These calculated values have been blurred a little, so none is exact

baddeleyite-type HfO2, Nb substituting for Hf paired with Sc substituting for Hf (Nb_Hf–Sc_Hf) by approximate HSE06 -> binding energy for (Nb_Hf–Sc_Hf)⁻² formed from Nb_Hf⁻¹ + Sc_Hf⁻¹ (positive if bound) -0.17 eV
Cu2O (Pn-3m, No. 224), Ag hopping between interstitial positions, cuprite, net charge 0, unpaired electrons: 1 by approximate r2SCAN (remark: The search reached its limit of time before it had tried every likely hop, so a lower path is likelier than usual; The lowest form's or the saddle's largest moves, in the smaller cell and then in HSE06, add up to over 0.8 Å, so HSE06's value is less sure) -> migration barrier in all three dimensions 0.25 eV
ZrHfO4 (Pc, No. 7), W substituting for Hf paired with an O interstitial (W_Hf–O_i), an ordered alloy by approximate HSE06 -> (-1/-2) charge transition level above the VBM 3.92 eV
C (Fd-3m), Al on C's site next to O on C's site by approximate HSE06 -> (+1/0) charge transition level above the VBM 0.67 eV